{"compound": "Mg3In5Pd3Pt5", "space_group": "P-1", "system": "neutral Pt vacancy, Pt-rich", "method": "ML-r²SCAN", "E_form [eV]": 0.74}
{"compound": "NbMn3O8", "space_group": "P2, No. 3", "method": "ML-r2SCAN+U", "predicted energy band gap [eV]": 0.32}
{"compound": "BaRuIrAs2", "space_group": "I-4m2", "method": "ML-r²SCAN", "formation energy [eV/atom]": -0.80}
{"compound": "amorphous Hf47Al22Zr17Y14 oxide", "method": "ML-r²SCAN", "remark": "a learned potential made the glass", "dielectric constant κ (static)": 18.0}
{"compound": "P4/mmm NbRu(111) on I4/mmm Ca4As2O(101)", "method": "ML-r2SCAN+rVV10", "remark": "this method failed a lab check", "work of separation (WoS) [J m-2]": 2.30}
{"compound": "Co(0001)/TiO2(101) (anatase type) interface", "method": "ML-r2SCAN+rVV10 with HSE06 band edges", "Schottky barrier Φn [eV]": 0.18}
{"compound": "MoNa3O5", "space_group": "I4/mmm, No. 139", "method": "ML-r2SCAN+rVV10", "formation energy [eV/atom]": -1.93}
{"compound": "amorphous SiO2/HfO2 with an oxide layer of 50% Ba and 50% Tm", "method": "ML-r²SCAN", "remark": "a learned potential made the glass; this method failed a lab check; the HfO2 is largely crystalline", "threshold-voltage change (ΔVTH) [V]": -0.888}
{"compound": "Mg5Te4S", "space_group": "Cmc21", "system": "(510) surface", "method": "ML-r²SCAN", "ionization potential (IP) [eV]": 6.16}
{"compound": "ordered Hg0.25Cd0.25Zn0.5S", "space_group": "I-42m, No. 121", "method": "ML-HSEsol", "ε∞": 5.71}
{"compound": "Sc15TaIn4", "space_group": "Cm, No. 8", "method": "ML-r²SCAN", "Drude plasma frequency [eV]": 1.27}
{"compound": "non-crystalline (HfO2)0.621(Nb2O5)0.228(Sc2O3)0.152", "method": "ML-r²SCAN", "remark": "a learned potential made the glass", "dielectric constant κ (static)": 20.8}